Estimates, from a fitted model

OK so Y2Tl4S5 has an ML-estimated band gap of 1.84 electron-volts.